Machine-learning estimates, not calculations

Compound & Space group & System & Method & Result \\
\hline
h-BN & P63/mmc & Ge on B's site next to Y on B's site & ML-HSE06 & E_bind (isolated defects minus complex) for (Ge_{B}–Y_{B})[2+] formed from Ge_{B}[+] + Y_{B}[+] -0.25 eV \\
monoclinic HfO2 & P21/c & I on O's site next to interstitial Cu & ML-HSE06 & E_bind (isolated defects minus complex) for (I_{O}–Cuᵢ)[5+] formed from I_{O}[3+] + Cuᵢ[2+] -0.95 eV \\
monoclinic ZrO₂ & - & lithium–hafnium defect pair (Li_{Zr}–Hf_{Zr}) & ML-HSE06 & E_bind (isolated defects minus complex) for (Hf_{Zr}–Li_{Zr})[0] formed from Hf_{Zr}[0] + Li_{Zr}[0] 0.03 eV \\
ordered Hf₀.₅Zr₀.₅O₂ & Pc & iron–cadmium defect pair (Fe_{Zr}–Cd_{Zr}), an ordered alloy & estimated HSE06 & E_bind (isolated defects minus complex) for (Cd_{Zr}–Fe_{Zr})[2+] formed from Cd_{Zr}[+] + Fe_{Zr}[+] 0.25 eV \\